Estimates, from a fitted model

For each compound: ML-estimated shear modulus [GPa]; ML-estimated Debye temperature [K]
I4/mmm Mg2EuGe2 | 36.5, 303
Sr0.26Ba0.74FeO3 | 73, 447
Ga2H | 26.3, 300
C2/m Ga4Co3 | 73, 406
Pb2O6 | 31.6, 252
ScAl2.91Ga0.09 | 67, 589
Mg2Ge0.098Si0.392Sn0.5Bi0.01 | 39.1, 419
La13Eu3O24 | 51, 350
Im-3m Mn0.96V0.04 | 78, 439
Ba0.92Ni4Sb5.41Sn6.59 | 43.4, 265
Rb0.96Cs0.04 | 0.77, 54.5
Mo4NiC3 | 142, 560
BaMg(GeO3)2 | 44.8, 409
Fe2.925Ca0.081Mg0.069Al1.9Si0.6Ge2.4O12 | 87, 633
TiPtCu | 70, 325
C0.99O0.01 | 453, 2016
I4/mcm N3O | 5.1, 214
Ti2Ni6PHO13 | 68, 556
FeNiO3 | 80, 557
Zn12Sn17(B4O29)2 | 59, 446
Mn2OB2 | 120, 678
TbMn4Si8 | 111, 622
Pm-3m Sr0.24La0.76B6 | 129, 761
CsNaMo3O10 | 17.0, 258